Surrogate-model predictions for possibly hypothetical materials (not first-principles results):

formula  space group  theory  predicted band gap [eV]
K2Ge2O3  I2_13, no. 199  ML-evGW0  3.30